Surrogate-model predictions

According to ML-HSE06, the Nb_Al-Y_Al pair in theta-Al2O3 (remark: shallow levels aren't counted) has a thermodynamic +2/+1 level above the valence band of 3.22 eV.